{"formula": "Ga3 Mg1 P5 Sn1", "sg": "P1", "xc": "ML-r2SCAN", "m_e* [m_0]": 0.34}
{"formula": "amorphous As15Se85", "xc": "ML-HSE06", "remark": "a learned potential made the glass", "predicted E_g excluding tail states [eV]": 2.16}
{"formula": "NbNi3/Ga2AsP(001) stack", "xc": "ML-r²SCAN with HSE06 band edges", "remark": "this method failed a lab check", "n-type barrier height [eV]": 1.07}
{"formula": "N4 Ti9 V2", "sg": "P-3c1", "case": "(10-10)-oriented surface", "xc": "ML-PBEsol", "workfunction [eV]": 3.45}
{"formula": "In2Ge2O7(010)/AlO2H(100) junction", "xc": "ML-r²SCAN+rVV10 with HSE06 band edges", "VBO (film − the substrate) [eV]": 0.11}
{"formula": "Ba-doped Rh at 800 K", "xc": "ML-r2SCAN", "Gibbs free energy of grain boundary segregation [eV]": -2.14}
{"formula": "Fr2 Se4 Te1 Zr1", "sg": "P4/ncc", "xc": "ML-r²SCAN+rVV10", "formation enthalpy [eV/atom]": -1.22}
{"formula": "amorphous Co30Ge13Te40S17", "xc": "ML-r²SCAN+rVV10", "remark": "a learned potential made the glass", "density [g cm⁻³]": 5.64}
{"formula": "Ba3Mg3Pd4Pt2", "sg": "R32", "xc": "ML-r2SCAN", "rigidity modulus [GPa]": 22.1}
{"formula": "Ba2GaNbS6", "sg": "I4/m", "case": "Ga and Nb on each other's sites, charge: 0", "xc": "ML-r2SCAN", "formation energy of a close antisite pair [eV]": 1.02}
{"formula": "As2 Ca1 O8 Zr1", "sg": "I-4m2", "case": "vacant oxygen site (Va_{O}), in the growth that favours it most", "xc": "ML-r²SCAN with HSE06 band edges", "remark": "further charges may be stable", "midgap formation energy [eV]": 0.92}
{"formula": "Np2O2Cl5", "sg": "Cmmm", "xc": "ML-r²SCAN+rVV10", "predicted bandgap [eV]": 0.00}
{"formula": "PbTiO3/PbSnO3 interface (substrate: KNbO3(001))", "xc": "an ML model of a dielectric-dependent hybrid + SOC", "remark": "this method failed a lab check", "VBO (first layer − the second layer) [eV]": 0.58}
{"formula": "Ti3Mn3Al7Ru6", "sg": "R3m", "xc": "ML-r2SCAN", "plasma energy ħω_p [eV]": 1.89}
{"formula": "Sr(111)/RuO2(110) (rutile structure)", "xc": "ML-r²SCAN+rVV10", "remark": "this method failed a lab check", "interfacial work of separation [J/m^2]": 3.41}
{"formula": "melt-quenched amorphous Zn0.9Ti0.1O1.1", "xc": "ML-r²SCAN+rVV10", "remark": "a learned potential made the glass", "ΔE_f [eV/atom]": -1.78}